Estimates, from a fitted model

For each compound: ML-estimated band gap [eV]; ML-estimated heat of formation [eV/atom]
Na0.03Tl1.97OsBr6 1.44 -0.66
Ni0.4Zn0.6S 1.25 -0.76
K6MgTe4 2.68 -1.2
AgBS2 3.36 -0.36
Pb0.93Cd0.07Te 0.34 -0.36
Ga0.02O2Ti0.98 3.24 -3.3
CaAg2SnO4 2.59 -1.6
Lu2C2O7 6.61 -2.7